ZnSnSbAs [Cc], point defect Si$_{\mathrm{As}}$; ML-DD-RSH-CAM (remark: further charges may be stable); (0/-1) charge transition level above the VBM 0.00 eV
Nd2O2Te [I4/mmm], N on O's site; ML-r2SCAN with HSE06 band edges (remark: further charges may be stable; 4f levels left out); (0/-1) charge transition level above the VBM 0.00 eV
Ca$_{3}$Sn$_{2}$P$_{4}$ [P2$_{1}$/c], point defect C$_{\mathrm{P}}$; ML-r2SCAN with HSE06 band edges (remark: further charges may be stable); (0/-1) charge transition level above the VBM 0.10 eV
tin tetrafluoride [I4/mmm], point defect V$_{\mathrm{F}}$; ML-DFT-HSE06 (remark: further charges may be stable); (0/-1) charge transition level above the VBM 4.58 eV